# Properties predicted by machine learning (not calculations)

a-Ge₁₇Se₅₇Te₂₆ by ML-r2SCAN+rVV10 (remark: a learned potential made the glass) -> Young's modulus 15.2 GPa
amorphous Sn48S34Mg18 oxide by ML-r2SCAN+rVV10 (remark: a learned potential made the glass) -> Young's modulus 79 GPa
a-Sn₀.₅₆Mg₀.₂₄Zr₀.₁₂In₀.₀₈O₁.₇₂ by ML-r2SCAN+rVV10 (remark: a learned potential made the glass) -> Young's modulus 128 GPa
amorphous Co₅₅Fe₂₉P₁₆ alloy by ML-r2SCAN meta-GGA (remark: a learned potential made the glass; the modulus is about 15% above a fully relaxed glass's) -> Young's modulus 158 GPa
amorphous Fe54P23Si23 by ML-r2SCAN meta-GGA (remark: a learned potential made the glass; the modulus is about 15% above a fully relaxed glass's) -> Young's modulus 171 GPa
a-C₄₃N₂₆Ta₃₁ (ρ = 2.590 g/cm³) by ML-r2SCAN+rVV10 (remark: a learned potential made the glass) -> Young's modulus 258 GPa
a-SiBOxNy (Si:B = 61:39, O:N = 89:11) by ML-r2SCAN+rVV10 (remark: a learned potential made the glass) -> Young's modulus 57 GPa
a-AlCaSiOxNy (Al:Ca:Si = 63:21:16, O:N = 50:50) by ML-r2SCAN+rVV10 (remark: a learned potential made the glass) -> Young's modulus 154 GPa
a-Si–C–N–H (11 at.% Si, 65 at.% C, 4 at.% N and 20 at.% H, ρ = 2.760 g/cm³) by ML-r2SCAN+rVV10 (remark: a learned potential made the glass) -> Young's modulus 348 GPa
amorphous (SiO2)0.725(Bi2O3)0.123(TiO2)0.105(B2O3)0.047 by ML-r2SCAN+rVV10 (remark: a learned potential made the glass) -> Young's modulus 54 GPa
a-Sb₃₀Se₄₅Sn₂₅ by ML-r2SCAN+rVV10 (remark: a learned potential made the glass) -> Young's modulus 25.9 GPa
amorphous Si54La46 oxynitride with 44% N by ML-r2SCAN+rVV10 (remark: a learned potential made the glass) -> Young's modulus 100 GPa